# Output of a DFT surrogate for materials that may not exist (not first-principles results)

Formula & Method & Remark & Young modulus [GPa] \\
\hline
amorphous Bi79Ga21 oxide & ML-r2SCAN+rVV10 & a learned potential made the glass & 46.0 \\
amorphous Se-S-As (41 at.% S and 8 at.% As, balance Se) & ML-r2SCAN+rVV10 & a learned potential made the glass & 10.8 \\
Co-B-Si glass (15 at.% B and 4 at.% Si, balance Co) & ML-r2SCAN meta-GGA & a learned potential made the glass; the modulus is about 15% above a fully relaxed glass's & 171 \\
amorphous HfZrON (34.2 at.% Hf, 3.4 at.% Zr, 36.8 at.% O and 25.6 at.% N) & ML-r2SCAN+rVV10 & a learned potential made the glass & 164 \\
amorphous Co70Ti30 oxide & ML-r2SCAN+rVV10 & a learned potential made the glass & 113 \\
amorphous tungsten niobium oxide (Nb/(W+Nb) = 0.44) & ML-r2SCAN+rVV10 & a learned potential made the glass & 41.7 \\
amorphous hafnium magnesium germanium oxide (Mg/(Hf+Mg+Ge) = 0.37, Ge/(Hf+Mg+Ge) = 0.21) & ML-r2SCAN+rVV10 & a learned potential made the glass & 126 \\
In-Ge glass (17 at.% Ge, balance In) & ML-r2SCAN+rVV10 & a learned potential made the glass & 40.2 \\